Estimated by a model fitted to DFT

{"formula": "bixbyite yttrium(III) oxide", "sg": "Ia-3", "case": "migration of the Zn_{Y}–V_{Y} pair, charge state -3", "xc": "surrogate r2SCAN", "migration barrier [eV]": 2.45}
{"formula": "wurtzite AlN", "sg": "P63mc", "case": "vacancy of N next to interstitial vanadium (V, which isn't a vacancy)", "xc": "ML-predicted HSE06", "binding energy (positive if they attract) (v_N(+1) + vanadium_i(+2) → v_N–vanadium_i(+3)) [eV]": -0.26}